Rough figures, taken from calculations and perturbed at random.

At the approximate HSE06 hybrid DFT level, the E$_{b}$ (neutral pair from neutral constituents, > 0 is attractive) for a substitutional Zr impurity at the Si site complexed with interstitial Cu in alpha-quartz silicon(IV) oxide (P3$_{2}$21, trigonal) is about 0.5 eV.
Modelling F-43m LiAlGe(110) on P4/nmm ThOSe(001) with approximate r2SCAN+rVV10 with HSE06 band edges, one finds that the VBM of the film relative to the substrate is 1.4 eV.
Method: approximate HSE06 hybrid DFT; property: E$_{b}$ (neutral pair from neutral constituents, > 0 is attractive); structure: a substitutional Y impurity at the Zr site complexed with interstitial H in zircon-type ZrSiO$_{4}$; value: 5.93 eV.
For a system consisting of CaSnO3/Ba0.5Sr0.5TiO3 on CaSnO3(001), the approximate dielectric-dependent hybrid with spin–orbit coupling VBM of the first layer relative to the second layer is about -1.0 eV.
Result for the SiGe(110) [F$\bar{4}$3m]/PbTiO$_{3}$(100) [P4mm] heterojunction, approximate r2SCAN+rVV10 with HSE06 band edges level, CBM of the film relative to the substrate: 0.23 eV.
The approximate HSE06 hybrid DFT value of the E$_{b}$ (neutral pair from neutral constituents, > 0 is attractive) for a substitutional N impurity at the O site complexed with a substitutional Nb impurity at the Hf site in monoclinic hafnium(IV) oxide (P2$_{1}$/c, monoclinic) is 2.73 eV.
For the TiRh$_{3}$/AlN(10$\bar{1}$0) interface (remark: this method failed its lab check), the Schottky barrier to the conduction band at the approximate r2SCAN with HSE06 band edges level of theory is 3.10 eV.
Approximate r2SCAN+rVV10 with HSE06 band edges predicts the VBM of the film relative to the substrate for the HgCdTe$_{2}$(100) [P$\bar{4}$m2] [zincblende (110)]/BeO(11$\bar{2}$0) [P6$_{3}$mc] heterojunction to be about 3.3 eV.
Checked the approximate HSE06 hybrid DFT 3D migration barrier for Ni$_\text{i}$ migration in germanium (Fd$\bar{3}$m, cubic, diamond-cubic, net charge 0) and got about 0.1 eV.
The approximate r2SCAN meta-GGA number for the energy at the In site in the seventh atomic layer of InP relative to the main interface site of the Mg-on-Ga or Mg-on-In substitutional defect at the interface of In$_{0.5}$Ga$_{0.5}$As on (001) InP (1.43×10¹⁴ per cm²) is about 0.12 eV.
The formation energy of a vacancy for vacancy-assisted diffusion of substitutional Ni on Cu sites in copper (Fm$\bar{3}$m, cubic, fcc), according to approximate r2SCAN meta-GGA, is about 1.1 eV.
The approximate r2SCAN+rVV10 with HSE06 band edges CBM of the top layer relative to the bottom layer for MoSeTe on PdSe2 is 0.5 eV.
With approximate r2SCAN meta-GGA, the metastable (2+/+) defect level above the top of the valence band for antisite Si on the C sublattice complexed with a substitutional Ti impurity at the Si site in 4H-carborundum (P6$_{3}$mc, hexagonal) is -0.26 eV.
The approximate r2SCAN meta-GGA value of the energy of segregation from the germanium interior to the interface for the Ge/Si$_{0.25}$Ge$_{0.75}$(001) heterojunction with an interfacial Ge or Si atom replaced by B (1.59×10¹⁴ per cm²) (remark: the alloy is an ordered stand-in) is 0.01 eV.
If you need the shift in band alignment of Si$_{0.5}$Ge$_{0.5}$ with respect to germanium for the Si$_{0.5}$Ge$_{0.5}$/Ge(001) heterojunction with an interfacial Ge or Si atom replaced by Pb (0.78×10¹⁴ per cm²) (remark: the alloy is an ordered stand-in), approximate r2SCAN meta-GGA gives about -0.01 eV.
